At the ML-HSE06 hybrid DFT level, Se-site N in orthorhombic CdCu2GeSe2Te2 [Fmm2, #42] (remark: further charges may be stable) shows a (0/+) defect level above the top of the valence band of 0.01 eV.
According to ML-HSE06 hybrid DFT, In-site Zr in hexagonal InN [P63mc, #186] (remark: further charges may be stable) has a (0/+) defect level above the top of the valence band of 0.63 eV.
At the ML-HSE06 hybrid DFT level, K-site Ba in rhombohedral As2CuK4 [R-3m, #166] (remark: further charges may be stable) shows a (0/+) defect level above the top of the valence band of 0.97 eV.
According to ML-HSE06 hybrid DFT, interstitial S in MgBeS2 [Pna21] (remark: further charges may be stable) has a (0/+) defect level above the top of the valence band of 0.77 eV.
At the ML-r2SCAN with HSE06 band edges level, Nb-site Co in monoclinic Ca2LaNbO6 [Pc, #7] (remark: further charges may be stable) shows a (0/+) defect level above the top of the valence band of 1.05 eV.
At the ML-r2SCAN with HSE06 band edges level, O-site Cl in orthorhombic O3SnSr [Pnma, #62] (remark: further charges may be stable) shows a (0/+) defect level above the top of the valence band of 3.53 eV.
According to ML-DD-RSH-CAM, a vacant Se site in cubic BaSe [Fm-3m, #225] (remark: further charges may be stable) has a (0/+) defect level above the top of the valence band of 3.16 eV.
According to ML-r2SCAN with HSE06 band edges, a vacant O site in orthorhombic O2Ti [Pca21, #29] (remark: further charges may be stable) has a (0/+) defect level above the top of the valence band of 3.77 eV.